Estimated by a model fitted to DFT

compound & functional & remark & work of separation [J/m²] \\
\hline
R-3m RbTbS2(10-11) on Pmc21 AlGaN2(010) [wurtzite (10-10)] & estimated r²SCAN+rVV10 & - & 0.64 \\
YPt2(110) (Fd-3m)/Ta3S2(010) (Aem2) stack & estimated r²SCAN+rVV10 & - & 1.48 \\
ScPd3(111) (Pm-3m)/Co2FeGa(100) (Fm-3m) stack & estimated r²SCAN+rVV10 & - & 3.47 \\
Pm-3m RuAl(100) on Fm-3m Ir(100) & estimated r²SCAN+rVV10 & - & 5.43 \\
BaO2(001) (I4/mmm)/Li2PdO2(001) (Immm) stack & estimated r²SCAN+rVV10 & - & 0.91 \\
I4/mmm TiAl3(112) on 4H SiC(11-20) & estimated r²SCAN+rVV10 & this method failed a lab check: work of separation & 2.98 \\
Co(0001) on Ta-terminated CuAl2-type Ta2B(001) & estimated r²SCAN+rVV10 & this method has passed no lab check, and failed one on pairs that react & 5.13 \\
NbPd3(001) (I4/mmm)/Ir2Si(010) (Pnma) stack & estimated r²SCAN+rVV10 & - & 5.01 \\
Pa-3 CuS2(100) on Fdd2 Sr3As4(110) & estimated r²SCAN+rVV10 & this method failed a lab check: work of separation & 0.98 \\
Ni3B(010) (Pnma)/Cu3Al(021) (Pmmn) stack & estimated r²SCAN+rVV10 & - & 4.68 \\
WTe2(001) (Pmn21)/Ni3Ge(110) (Pm-3m) stack & estimated r²SCAN+rVV10 & - & 1.67 \\
NiAs(10-10) (P63/mmc)/Rh2O3(100) (Pbcn) stack & estimated r²SCAN+rVV10 & this method failed a lab check: work of separation & 1.93 \\
CrB(010) (Cmcm)/Ir(100) (Fm-3m) stack & estimated r²SCAN+rVV10 & - & 5.92 \\
Au(111) (Fm-3m)/CeO2(110) (Fm-3m) stack & estimated r²SCAN+rVV10 & this method failed a lab check: work of separation & 0.81 \\
Pm-3n W(110) on Cmcm Al2TiO5(010) & estimated r²SCAN+rVV10 & this method failed a lab check: work of separation & 1.95 \\
ScSb(100) (Fm-3m)/FeCo(110) (Pm-3m) stack & estimated r²SCAN+rVV10 & - & 2.41 \\